Ga5AlMg (space group P4/mmm, #123) was studied in ML-r2SCAN, where its imaginary part of the dielectric constant due to interband transitions at 0.5 eV equals 138. Within ML-r2SCAN, Sn4MoPd2Pt16Rh2 (space group Cm, #8) is found to have an imaginary part of the dielectric constant due to interband transitions at 0.5 eV of 115. Hf4AlN2Se (space group P-6m2, #187) was studied in ML-r2SCAN, where its imaginary part of the dielectric constant due to interband transitions at 0.5 eV equals 37. IrCo7 (space group Fmmm) was studied in ML-r2SCAN, where its imaginary part of the dielectric constant due to interband transitions at 0.5 eV equals 87. Li6AlTa (space group Pmm2) was studied in ML-r2SCAN, where its imaginary part of the dielectric constant due to interband transitions at 0.5 eV equals 52. Sc2SnBi4 (space group I4/mmm, #139) was studied in ML-r2SCAN+rVV10, where its imaginary part of the dielectric constant due to interband transitions at 0.5 eV equals 77. Ru4S2Nb2C (space group P4/mmm, #123) was studied in ML-r2SCAN, where its imaginary part of the dielectric constant due to interband transitions at 0.5 eV equals 34. Within ML-r2SCAN, Au3GaZn2 (space group I4/mmm, #139) is found to have an imaginary part of the dielectric constant due to interband transitions at 0.5 eV of 76. Zr3Ti2In3 (space group P-1, #2) was studied in ML-r2SCAN, where its imaginary part of the dielectric constant due to interband transitions at 0.5 eV equals 63. Sr3LaMg8 (space group R3m) was studied in ML-r2SCAN, where its imaginary part of the dielectric constant due to interband transitions at 0.5 eV equals 110. La7AlIn3Rh6Au (space group P-42m, #111) was studied in ML-r2SCAN, where its imaginary part of the dielectric constant due to interband transitions at 0.5 eV equals 74. Sc2BAl (space group P42/mmc, #131) was studied in ML-r2SCAN, where its imaginary part of the dielectric constant due to interband transitions at 0.5 eV equals 33.